Machine-learning estimates, not calculations

With ML-estimated r²SCAN+rVV10, we obtain for Zr3Al3C5(0001) (P63/mmc) deposited on K3P(10-10) (P63/mmc) (remark: this method failed a lab check: work of separation) an interface separation energy of 0.53 J m⁻².
Calculations on MoS2(0001) (R3m) deposited on ErAuSn(110) (F-43m) with ML-estimated r²SCAN+rVV10 yield an interface separation energy of 1.07 J m⁻².
Calculations on Bi3Se4(0001) (R-3m) deposited on HoTl(110) (Pm-3m) with ML-estimated r²SCAN+rVV10 yield an interface separation energy of 1.82 J m⁻².
Calculations on Ni3P(110) (I-4) deposited on AgInTe2(001) (I-42d) with ML-estimated r²SCAN+rVV10 (remark: this method failed a lab check: work of separation) yield an interface separation energy of 1.37 J m⁻².
Calculations on I4/mmm MoSi2(001) on P4/mmm Ba2Nb5O9(001) with ML-estimated r²SCAN+rVV10 yield an interface separation energy of 1.32 J m⁻².
With ML-estimated r²SCAN+rVV10, we obtain for YbHg(110) (Pm-3m) deposited on Ba4As2O(101) (I4/mmm) (remark: this method failed a lab check: work of separation) an interface separation energy of 1.04 J m⁻².
With ML-estimated r²SCAN+rVV10, we obtain for LaBi(100) (Fm-3m) deposited on Zr9S2(001) (I41/amd) an interface separation energy of 1.8 J m⁻².
With ML-estimated r²SCAN+rVV10, we obtain for Pm-3m NdHg(110) on Pm-3m YbHg(110) an interface separation energy of 1.99 J m⁻².
Calculations on the TiAl(101)–MgWO4(−111) interface with ML-estimated r²SCAN+rVV10 (remark: this method failed a lab check: a work of adhesion's change between two substrates) yield a work of interfacial separation per unit area of 1.61 J m⁻².
With ML-estimated r²SCAN+rVV10, we obtain for Au(100) (Fm-3m) deposited on PdS(100) (P42/m) (remark: this method failed a lab check: work of separation) an interface separation energy of 1.49 J m⁻².
Calculations on Pd2Ge(11-21) (P-62m) deposited on CoGe(100) (C2/m) with ML-estimated r²SCAN+rVV10 yield an interface separation energy of 2.61 J m⁻².
With ML-estimated r²SCAN+rVV10, we obtain for CdS(111)B (F-43m) deposited on CdSe(111)A (F-43m) an interface separation energy of 1.67 J m⁻².
With ML-estimated r²SCAN+rVV10, we obtain for Pbcn W2C(010) on Fm-3m TiC(100) an interface separation energy of 3.72 J m⁻².
Calculations on TmIn3(110) (Pm-3m) deposited on MgPd(110) (Pm-3m) with ML-estimated r²SCAN+rVV10 yield an interface separation energy of 2.22 J m⁻².
With ML-estimated r²SCAN+rVV10, we obtain for Nb2Se3(10-1) (P21/m) deposited on MnAl(001) (P4/mmm) an interface separation energy of 1.62 J m⁻².
With ML-estimated r²SCAN+rVV10, we obtain for P63/mcm Hf5Ge3(10-11) on Pm-3m NiAl(110) an interface separation energy of 2.99 J m⁻².